Machine-learning estimates, not calculations

film of P4/mmm CuAu(001) on P-3m1 MgBe2N2(10-11) by surrogate r2SCAN+rVV10 (remark: this method failed a lab check: work of separation) → work of separation per unit area 1.67 J/m^2
film of P63/mmc Dy(10-10) on Fm-3m ThSe(100) by surrogate r2SCAN+rVV10 → work of separation per unit area 1.36 J/m^2
Pnma NiGe(001) on R-3c AlF3(01-12) by surrogate r2SCAN+rVV10 (remark: this method failed a lab check: work of separation) → work of separation per unit area 0.36 J/m^2
film of I4/mcm Mo5Si3(110) on I-42d CuAlTe2(110) by surrogate r2SCAN+rVV10 (remark: this method failed a lab check: work of separation) → work of separation per unit area 2.22 J/m^2
film of Pm-3m FeNi3(110) on Fm-3m Au(110) by surrogate r2SCAN+rVV10 → work of separation per unit area 3.21 J/m^2
Pnma TiSi(001) on Pnma SrH2(100) by surrogate r2SCAN+rVV10 (remark: this method failed a lab check: work of separation) → work of separation per unit area 1.46 J/m^2
film of I41/amd Sn(110) on Fm-3m DyH2(110) by surrogate r2SCAN+rVV10 → work of separation per unit area 1.29 J/m^2
P6/mmm TaB2(0001) on Cmc21 Si2N2O(110) by surrogate r2SCAN+rVV10 (remark: this method failed a lab check: work of separation) → work of separation per unit area 2.65 J/m^2
P4/mmm MnPt(001) on Fm-3m NaBr(100) by surrogate r2SCAN+rVV10 (remark: this method failed a lab check: work of separation) → work of separation per unit area 0.64 J/m^2
Pm-3m PrMg(110) on I4/mcm Zr2Si(001) by surrogate r2SCAN+rVV10 → work of separation per unit area 2.59 J/m^2
film of Fd-3m LaNi2(100) on I4/mcm Ba3TiS5(001) by surrogate r2SCAN+rVV10 (remark: this method failed a lab check: work of separation) → work of separation per unit area 1.03 J/m^2
film of R-3m PdCoO2(01-15) on I-42d AgInSe2(101) by surrogate r2SCAN+rVV10 (remark: this method failed a lab check: work of separation) → work of separation per unit area 1.52 J/m^2
film of F-43m SiGe(110) on Pm-3m ScF3(110) by surrogate r2SCAN+rVV10 → work of separation per unit area 0.99 J/m^2
film of Fm-3m ThP(100) on Fm-3m Ir(110) by surrogate r2SCAN+rVV10 → work of separation per unit area 3.85 J/m^2
Fd-3m ZrW2(111) on Fm-3m Rh(100) by surrogate r2SCAN+rVV10 → work of separation per unit area 6.28 J/m^2
film of Fm-3m GdSb(100) on Pm-3m HfRu(100) by surrogate r2SCAN+rVV10 → work of separation per unit area 3.46 J/m^2
film of P-6m2 WN(10-10) on Fm-3m Au(100) by surrogate r2SCAN+rVV10 → work of separation per unit area 1.39 J/m^2
Sn(100) on top of ZnGa2O4(001) by surrogate r2SCAN+rVV10 (remark: this method failed a lab check: a work of adhesion's change between two substrates) → interface separation energy 0.76 J/m^2
I4/mcm Ir3Si(001) on Fm-3m Pd(100) by surrogate r2SCAN+rVV10 → work of separation per unit area 4.6 J/m^2
film of P63/mmc VP(10-10) on P63/mmc Zn(10-10) by surrogate r2SCAN+rVV10 → work of separation per unit area 1.69 J/m^2
film of I-4 ZnGa2Te4(100) on I-42d CdGeAs2(100) by surrogate r2SCAN+rVV10 → work of separation per unit area 1.24 J/m^2
film of P21/m Ta2Se3(10-1) on Fd-3m Si(100) by surrogate r2SCAN+rVV10 (remark: this method failed a lab check: work of separation) → work of separation per unit area 0.94 J/m^2
film of Fd-3m MgIn2S4(100) on F-43m CuBr(100) by surrogate r2SCAN+rVV10 → work of separation per unit area 1.18 J/m^2
film of Fm-3m SrO(100) on Fm-3m NaBr(100) by surrogate r2SCAN+rVV10 → work of separation per unit area 0.37 J/m^2